Calculated results with some random noise added

Within approximate HSE06, an extra, interstitial F atom in InGaZnO4 [P2/m] (an ordered alloy) (remark: F_i(+1) can rearrange into a lower defect; F_i can rearrange into a lower defect) is found to have a charge transition level (+2/+1) below the conduction band minimum of 3.18 eV.
Substitutional In on the Hf site adjacent to one Al atom in place of a host Hf atom in monoclinic HfO2 was studied in approximate HSE06 (remark: the host may rearrange around Al_Hf–In_Hf(+1); a lower state of Al_Hf–In_Hf(+1) may be missing; the host may rearrange around Al_Hf–In_Hf(0)), where its +1/0 thermodynamic level below the CBM equals 5.83 eV.